Calculated results with some random noise added

wurtzite GaN, nearest-neighbor pair of beryllium on the gallium site and boron at a gallium site by approximate HSE06 -> pair binding energy at total charge -1 0.15 eV
zinc-blende BAs, carbon at an arsenic site paired with carbon at an arsenic site by approximate HSE06 -> binding energy evaluated at mid-gap -0.66 eV
diamond, Be_C-Ge_C complex by approximate HSE06 -> binding energy (positive if they attract) (Be_C(-2) + Ge_C(0) → Be_C–Ge_C(-2)) -1.62 eV
cubic ZnS, Ag substituting for Zn next to an extra H atom between lattice sites by approximate HSE06 -> binding energy with pair and constituents neutral 2.97 eV
wurtzite AlN, single Zr atom replacing Al with Sc substituting for Al as its nearest neighbour by approximate HSE06 -> binding energy when E_F lies at the conduction band's bottom 0.56 eV
silicon, C at an interstitial site next to Ge on the Si sublattice by approximate HSE06 -> complex binding energy, Ge_Si(0) + C_i(-1) → Ge_Si–C_i(-1) -0.09 eV
4H-SiC, C-on-Si substitution adjacent to interstitial O by approximate HSE06 (remark: C_Si–O_i can rearrange into a lower defect) -> binding energy associated with C_Si(0) + O_i(0) → C_Si–O_i(0) 1.07 eV
HfO2 (Pca21), N on O's site next to Ta on Hf's site by approximate HSE06 -> binding energy (positive if they attract) (N_O(+3) + Ta_Hf(+1) → N_O–Ta_Hf(+4)) 0 eV
zinc-blende SiGe, C on the Si sublattice directly beside a single C atom replacing Si, an ordered alloy by approximate HSE06 (remark: C_Si–C_Si can rearrange into a lower defect; C_Si(0) can rearrange into a lower defect) -> charge-neutral pair binding energy -0.32 eV
Hf0.5Zr0.5O2 in hafnia's polar orthorhombic form, with Hf and Zr in alternate (001) planes, C on O's site next to N on O's site by approximate HSE06 (remark: the host may rearrange around C_O(+4); a level of C_O–N_O may be missing) -> energy released by the reaction C_O(+4) + N_O(-1) → C_O–N_O(+3) 2.13 eV